Surrogate-model predictions:

rhombohedral MgCdSn2S6O24 (space group R3, no. 146), temperature: 300 K / ML-r²SCAN / lattice heat diffusivity 0.51 mm²/s
NbSnHSeS2 (space group Pm), at 300 K / ML-r2SCAN+rVV10 / lattice heat diffusivity 2.06 mm²/s
orthorhombic Mg8Ca4SrBa3Ge8 (space group Pmmn, no. 59), temperature: 300 K / ML-r²SCAN / lattice heat diffusivity 1.28 mm²/s
monoclinic NaMgInSe3 (sodium magnesium indium selenide) (space group Cm, no. 8), temperature: 300 K / ML-r2SCAN+rVV10 / lattice heat diffusivity 1.43 mm²/s